Neural-network predictions for materials that may not exist

Compound	Symmetry	Theory	Static dielectric constant
LaY3Te6	C2	ML-DFT (r2SCAN)	16.1
copper zinc silicon selenide	Pmn2_1	ML-DFT (r2SCAN)	10.2